Surrogate-model predictions

With surrogate hybrid DFT (HSE06), we obtain for an Al–Be defect pair (AlZr–BeZr) in monoclinic ZrO2 (space group P21/c, no. 14) a binding energy ((Al_Zr-Be_Zr)′ from Al_Zr′ + Be_Zr×, positive = bound) of 1.04 eV.
Calculations on Cl on O's site next to W on Al's site in α-Al2O3 (space group R-3c) with estimated hybrid DFT (HSE06) yield a binding energy (EF at midgap, positive = bound) of -0.21 eV.
With ML-hybrid DFT (HSE06), we obtain for a Mn–N defect pair (Mn_i–N_i) in m-HfO2 a binding energy ((Mn_i-N_i)′′′′ from Mn_i′ + N_i′′′, positive = bound) of -0.08 eV.
With surrogate hybrid DFT (HSE06), we obtain for a Fe–Li defect pair (Fe_Al–Li_i) in wurtzite AlN a binding energy ((Fe_Al-Li_i)× from Fe_Al′ + Li_i•, positive = bound) of 1.08 eV.
Calculations on a La–Sb defect pair (LaSi–SbSi) in β-Si3N4 (space group P63/m, no. 176) with ML-estimated hybrid DFT (HSE06) yield a binding energy ((La_Si-Sb_Si)× from La_Si′ + Sb_Si•, positive = bound) of 0.64 eV.
Calculations on a F–Nb defect pair (FS–NbMo) in 2H-MoS2 with ML-estimated hybrid DFT (HSE06) yield a binding energy ((F_S-Nb_Mo)× from F_S• + Nb_Mo′, positive = bound) of 0.79 eV.
Calculations on Cu on Ga's site next to Ti on Ga's site in wurtzite GaN (space group P63mc) with ML-estimated hybrid DFT (HSE06) yield a binding energy ((Cu_Ga-Ti_Ga)• from Cu_Ga× + Ti_Ga•, positive = bound) of 0.21 eV.
With estimated hybrid DFT (HSE06), we obtain for a N–Si defect pair (NC–SiC) in cubic C (space group Fd-3m, no. 227) a binding energy ((N_C-Si_C)′ from N_C′ + Si_C×, positive = bound) of 1.3 eV.
Calculations on a Be–Li defect pair (BeGa–LiGa) in cubic GaAs with estimated hybrid DFT (HSE06) yield a binding energy (neutral defects, positive = bound) of 0.18 eV.
Calculations on an O–Sn defect pair (OSr–SnSr) in antiferrodistortive SrTiO3 with ML-predicted hybrid DFT (HSE06) yield a binding energy ((O_Sr-Sn_Sr)•• from O_Sr× + Sn_Sr••, positive = bound) of 0.54 eV.
With ML-estimated hybrid DFT (HSE06), we obtain for a C–W defect pair (CO–WGa) in monoclinic Ga2O3 a binding energy ((C_O-W_Ga)•••••• from C_O•••• + W_Ga••, positive = bound) of -2.32 eV.
Calculations on a Re–Co defect pair (Re_Ge–Co_i) in Ge-I with ML-estimated hybrid DFT (HSE06) yield a binding energy (EF at the CBM, positive = bound) of 0.52 eV.
With ML-predicted hybrid DFT (HSE06), we obtain for a Ca–N defect pair (CaGe–NO) in rutile GeO2 a binding energy ((Ca_Ge-N_O)′′′ from Ca_Ge′′ + N_O′, positive = bound) of -1.46 eV.
Calculations on As on Te's site next to P on Te's site in zinc-blende CdTe (space group F-43m) with ML-predicted hybrid DFT (HSE06) yield a binding energy (neutral defects, positive = bound) of 0.82 eV.
With surrogate hybrid DFT (HSE06), we obtain for a F–K defect pair (FO–KMg) in rock-salt MgO a binding energy (EF at the CBM, positive = bound) of 0.91 eV.
Calculations on a Sr–Co defect pair (Sr_W–Co_i) in 2H-WSe2 with ML-hybrid DFT (HSE06) yield a binding energy ((Sr_W-Co_i)′ from Sr_W′′ + Co_i•, positive = bound) of 1.06 eV.